Estimates, from a fitted model

ML-estimated total thermal conductivity [W m⁻¹ K⁻¹]:
Cd0.98Be0.02Se 4.69
CuH4O6S (C2/c, no. 15) 2.40
BaMg(GeO3)2 2.66
TeGe0.005Pb0.995 2.09
DyZrSi0.5As0.5 4.53
Pb0.54Sn0.46S 0.50
Cmc21 Gd3FeO6 3.29
K2As2Pt 1.21